Machine-learning estimates, not calculations

R-3m Ti8C5(0001) on Pnma CaH2(001) by ML-r2SCAN+rVV10 (remark: this method failed a lab check: work of separation) → interfacial work of separation 2 J m⁻²
I4/mmm diplatinum silicide (101)/R-3m Ba2PCl (01-12) junction by ML-r2SCAN+rVV10 (remark: this method failed a lab check: work of separation) → interfacial work of separation 0.7 J m⁻²
P63/mmc tantalum disulfide (0001)/Pm-3m LaPd3 (111) junction by ML-r2SCAN+rVV10 → interfacial work of separation 1.9 J m⁻²
Fm-3m vanadium nitride (100)/P42/mnm iridium oxide (110) junction by ML-r2SCAN+rVV10 → interfacial work of separation 2.6 J m⁻²
zirconium (0001) coating on zircon-structured yttrium orthovanadate (100) by ML-r2SCAN+rVV10 (remark: this method failed a lab check: a work of adhesion's change between two substrates) → interfacial work of separation 2.3 J m⁻²
I4/m Nb5Se4 (100)/Pm-3m YAg (100) junction by ML-r2SCAN+rVV10 → interfacial work of separation 1.7 J m⁻²
I41/amd MoB(001) on Fd-3m MgCu2(100) by ML-r2SCAN+rVV10 → interfacial work of separation 3.2 J m⁻²
Pnma palladium monogermanide (011)/Pnma platinum silicide (011) junction by ML-r2SCAN+rVV10 → interfacial work of separation 2.7 J m⁻²